Crystal & Functional & Remark & Metal gate effective work function [eV] \\
\hline
Rh$_3$Ba/HfO$_2$ interface & ML-DFT-r2SCAN & a learned potential made the glass; this method failed a lab check & 3.55 \\